film of tetragonal strontium hydride chloride (001) on tetragonal tantalum tetratelluride (100) by ML-r2SCAN+rVV10 (remark: this method failed a lab check) → ideal work of separation (W_sep) 0.23 J/m²
film of full-Heusler Co2FeAl (111) on rhombohedral sodium lutetium sulfide (10-11) by ML-r2SCAN+rVV10 (remark: this method failed a lab check) → ideal work of separation (W_sep) 1.39 J/m²
I4/mmm TiAl3(001) on C2/m MnPS3(001) by ML-r2SCAN+rVV10 (remark: this method failed a lab check) → ideal work of separation (W_sep) 1.54 J/m²
film of hexagonal zinc oxide (11-20) on orthorhombic dicalcium stannide (101) by ML-r2SCAN+rVV10 (remark: this method failed a lab check) → ideal work of separation (W_sep) 1.95 J/m²
film of rhombohedral germanium telluride (11-20) on cubic cesium lead bromide (100) by ML-r2SCAN+rVV10 (remark: this method failed a lab check) → ideal work of separation (W_sep) 0.32 J/m²
film of NaCl-type indium monotelluride (110) on orthorhombic Nb3B4 (001) by ML-r2SCAN+rVV10 (remark: this method failed a lab check) → ideal work of separation (W_sep) 2.62 J/m²
film of 3C-Ag (111) on Co2Si-type dinickel germanide (001) by ML-r2SCAN+rVV10 (remark: this method failed a lab check) → ideal work of separation (W_sep) 2.51 J/m²
P63/mmc Hf(0001) on P42/mnm TiS2(110) by ML-r2SCAN+rVV10 (remark: this method failed a lab check) → ideal work of separation (W_sep) 3.01 J/m²